Estimates for ideal, clean interfaces

## TiAl(001)/Pd$_{20}$Te$_7$(11-20) stack
surrogate r2SCAN+rVV10 results
interface separation energy: 3.98 J/m^2